Approximate values: calculated results with some random noise added.

The approximate r²SCAN+rVV10 number for the unrelaxed work of separation W_sep of the ZrS2 monolayer/Au(111) interface is about 0.7 J/m2.
Approximate r2SCAN | PdRu on amorphous HfSiO4 (remark: a learned potential made the glass) | unrelaxed work of separation | 0.49 J/m2
As for the SnO monolayer/Zn(0001) interface, the unrelaxed work of separation W_sep with approximate r²SCAN+rVV10 comes out at 0.2 J/m2.
The approximate r²SCAN+rVV10 data give the unrelaxed work of separation W_sep for the SnO monolayer/Mo(100) interface (remark: the sheet didn't stay whole) as about 3.2 J/m2.
For the unrelaxed work of separation W_sep of the WSe2 monolayer/In(001) interface, approximate r²SCAN+rVV10 yields about 0.13 J/m2.
Next is the ZrS2 monolayer/VSe2 interface, where approximate r²SCAN+rVV10 puts the unrelaxed work of separation W_sep at about 0.30 J/m2.
Result for the InSe monolayer/As(01-12) interface, approximate r²SCAN+rVV10 level, unrelaxed work of separation W_sep: about 0.1 J/m2.
Based on approximate r²SCAN+rVV10, the unrelaxed work of separation W_sep for the MoSe2 monolayer/HfTe2 interface is estimated at 0.26 J/m2.
Question: For the TiS3 monolayer/Os(0001) interface (remark: the sheet didn't stay whole), what is the unrelaxed work of separation W_sep in approximate r²SCAN+rVV10? Answer: about 2.5 J/m2.
What does approximate r²SCAN+rVV10 give for the unrelaxed work of separation W_sep of the α-In2Se3 monolayer (tetrahedral In down)/Re(0001) interface (remark: the sheet didn't stay whole)? about 2.29 J/m2.
If approximate r2SCAN is used for crystalline PtRh on amorphous ZrO2 with 7 O/nm² between them (remark: a learned potential made the glass), the resulting unrelaxed work of separation is 1.8 J/m2.
Density functional theory with approximate r2SCAN puts the unrelaxed work of separation for a film of crystalline Zr3AlC4 on a-ZrO2 (remark: a learned potential made the glass) at about 3.5 J/m2.
Within the approximate r²SCAN+rVV10 approximation, the unrelaxed work of separation W_sep for the PbI2 monolayer/Pd(111) interface (remark: the sheet didn't stay whole) takes the value 1.50 J/m2.
With the approximate r2SCAN functional, the unrelaxed work of separation for a film of crystalline TiZrC2 on a-ZrO2, with 2 interfacial O atoms per nm² (remark: a learned potential made the glass) works out to 4.45 J/m2.
With approximate r²SCAN+rVV10, the unrelaxed work of separation W_sep for the ZrS2 monolayer/TaN(100) interface is about 1.75 J/m2.
